Surrogate-model predictions for materials that may not exist (not calculations).

## non-crystalline 80.2SiO2·10.2Ta2O5·9.6La2O3
ML-HSE06 results
remark: a learned potential made the glass
predicted bandgap energy with band tails included: 5.41 eV

## non-crystalline Ga8As35Te22Se35
ML-HSE06 results
remark: a learned potential made the glass
predicted electronic gap not counting tail states: 1.72 eV

## amorphous Ge37Sb26Te21S16
ML-r2SCAN+D3 results
remark: a learned potential made the glass
predicted electronic gap not counting tail states: 1.06 eV

## non-crystalline 53.8Al2O3·32.3SiO2·13.8MgO
ML-HSE06 results
remark: a learned potential made the glass
predicted bandgap energy with band tails included: 5.31 eV

## non-crystalline 71MgO·21.3Y2O3·7.7Ta2O5
ML-HSE06 results
remark: a learned potential made the glass
predicted bandgap energy with band tails included: 4.85 eV

## non-crystalline Si3As30Sb24Te36Se7
ML-r2SCAN+D3 results
remark: a learned potential made the glass
predicted electronic gap not counting tail states: 1.08 eV

## amorphous As26Sn10Si13Te45Se6
ML-r2SCAN+D3 results
remark: a learned potential made the glass
predicted electronic gap not counting tail states: 1.16 eV

## non-crystalline Si0.87Y0.13O1.267N0.445
ML-r2SCAN results
remark: a learned potential made the glass
predicted bandgap energy with band tails included: 3.68 eV

## amorphous Ga26As5Te69
ML-r2SCAN+D3 results
remark: a learned potential made the glass
predicted electronic gap not counting tail states: 1.04 eV

## non-crystalline 71SiO2·27.1La2O3·1.9Sc2O3
ML-HSE06 results
remark: a learned potential made the glass
predicted bandgap energy with band tails included: 5.78 eV

## non-crystalline Ga33Sb8Te32Se27
ML-HSE06 results
remark: a learned potential made the glass
predicted electronic gap not counting tail states: 1.90 eV

## amorphous Si57Ta35Sc8 oxide
ML-r2SCAN results
remark: a learned potential made the glass
predicted bandgap energy with band tails included: 3.97 eV

## non-crystalline Si11Te84Se5
ML-HSE06 results
remark: a learned potential made the glass
predicted electronic gap not counting tail states: 1.32 eV

## amorphous La62Al38 oxynitride with 29% N
ML-r2SCAN results
remark: a learned potential made the glass
predicted bandgap energy with band tails included: 2.66 eV

## amorphous S94Ta6 oxynitride with 16% N
ML-HSE06 results
remark: a learned potential made the glass
predicted bandgap energy with band tails included: 4.06 eV

## non-crystalline Ga9Te23Se59S9
ML-r2SCAN+D3 results
remark: a learned potential made the glass
predicted electronic gap not counting tail states: 1.12 eV

## non-crystalline Si24Sb64Se12
ML-r2SCAN+D3 results
remark: a learned potential made the glass
predicted electronic gap not counting tail states: 1.10 eV

## non-crystalline 39La2O3·52.9SiO2·8.1Ta2O5
ML-HSE06 results
remark: a learned potential made the glass
predicted bandgap energy with band tails included: 5.47 eV

## amorphous Al49As35Sr16 oxynitride with 6% N
ML-r2SCAN results
remark: a learned potential made the glass
predicted bandgap energy with band tails included: 3.40 eV

## non-crystalline 27.4Al2O3·53.5SiO2·19.1TiO2
ML-HSE06 results
remark: a learned potential made the glass
predicted bandgap energy with band tails included: 4.46 eV

## amorphous Si78Al18Ti4 oxide
ML-r2SCAN results
remark: a learned potential made the glass
predicted bandgap energy with band tails included: 3.61 eV

## amorphous Al74Mg13Ta13 oxide
ML-r2SCAN results
remark: a learned potential made the glass
predicted bandgap energy with band tails included: 4.01 eV

## non-crystalline La0.45Si0.42Ta0.13O0.939N0.601
ML-r2SCAN results
remark: a learned potential made the glass
predicted bandgap energy with band tails included: 2.95 eV

## non-crystalline Si21As11Se68
ML-HSE06 results
remark: a learned potential made the glass
predicted electronic gap not counting tail states: 2.69 eV